# Output of a DFT surrogate for possibly hypothetical materials

Calculations on a Co (0001)/BaF2 (111) (fluorite type) stack with ML-r²SCAN+rVV10 with HSE06 band edges yield a ΦBn of 3.29 eV.

Calculations on non-crystalline Se61Sn39 with ML-r²SCAN (remark: a learned potential made the glass) yield an ε(0) of 26.9.

Calculations on LiCa2Mg2InN4 in P21/c with ML-r²SCAN yield an estimated energy band gap of 2.11 eV.

With ML-r²SCAN, we obtain for the (010) surface of Sm2O2(GeO3) in C2/c (remark: 4f levels left out) a VBM depth below vacuum of 6.40 eV.